Learned estimates of DFT results for materials that may not exist (not calculations):

We ran ML-r²SCAN+rVV10 on a (011)-oriented orthorhombic ZrSe5 surface in Cmcm and found that its work function Φ is 5.14 eV.

When a (211)-oriented cubic AlPdRuSc surface in F-43m is calculated with ML-DFT (r2SCAN), the work function Φ is 3.74 eV.

When a (010)-oriented orthorhombic AgZrSc surface in Cmcm is calculated with ML-DFT (r2SCAN), the work function Φ is 3.62 eV.

We ran ML-DFT (r2SCAN) on a (107)-oriented tetragonal AgVTi surface in I4/mmm and found that its work function Φ is 4.14 eV.